Surrogate-model predictions

ML-predicted HSE06 run on cuprite cuprous oxide, C–Ta complex (C_i–Ta_Cu) (remark: shallow levels aren't counted) finished: trap level E_t − E_v (+/0) = 0.54 eV
estimated HSE06 run on o-hafnium oxide in Pca2_1, Zr–Li complex (Zr_Hf–Li_Hf) finished: association energy (positive if bound) for Fermi level in the middle of the gap = 0.1 eV
ML-HSE06 run on ordered Hf0.5Zr0.5O2 in Pc, Sr–Mn complex (Sr_Hf–Mn_Zr), an ordered alloy finished: association energy (positive if bound) for (Mn_Zr–Sr_Hf)⁻ from Mn_Zr⁺ + Sr_Hf²⁻ = 0.74 eV
ML-HSE06 run on monoclinic zirconia, W–Ca complex (W_Zr–Ca_Zr) finished: association energy (positive if bound) for Fermi level in the middle of the gap = 1.1 eV
ML-predicted HSE06 run on α-alumina in R-3c, Na–C complex (Na_Al–C_O) finished: association energy (positive if bound) for (C_O–Na_Al)⁵⁺ from C_O⁶⁺ + Na_Al⁻ = 5.35 eV
ML-estimated HSE06 run on InGaZnO4 in P2/m, interstitial H next to interstitial Na, an ordered alloy finished: association energy (positive if bound) for (H_i–Na_i)²⁺ from H_i⁺ + Na_i⁺ = -0.16 eV
ML-estimated r²SCAN run on SiC (silicon carbide) in P6_3mc, vacancy-assisted diffusion of substitutional Cr on C sites, 4H, charge state -1 finished: migration barrier = 4.68 eV
ML-HSE06 run on wurtzite gallium nitride, Na–Ga complex (Na_i–Ga_i) finished: association energy (positive if bound) for (Ga_i–Na_i)²⁺ from Ga_i⁺ + Na_i⁺ = -0.15 eV
ML-HSE06 run on 2H-tungsten diselenide in P6_3/mmc, Ti–La complex (Ti_W–La_W) (remark: shallow levels aren't counted) finished: trap level E_t − E_v (0/-) = 0.31 eV
ML-HSE06 run on quartz (silica) in P3_221, Te–Ca complex (Te_O–Ca_Si) finished: association energy (positive if bound) for (Ca_Si–Te_O)⁻ from Ca_Si⁻ + Te_O⁰ = 3.08 eV
ML-predicted HSE06 run on monoclinic gallium oxide, Re–P complex (Re_Ga–P_Ga) finished: association energy (positive if bound) for Fermi level at the host's own trapped hole's level = -2.37 eV
estimated HSE06 run on CuAu-type In0.5Ga0.5As, vacancy–Ge complex (V_In–Ge_Ga), an ordered alloy (remark: shallow levels aren't counted) finished: trap level E_t − E_v (-/2-) = 0.51 eV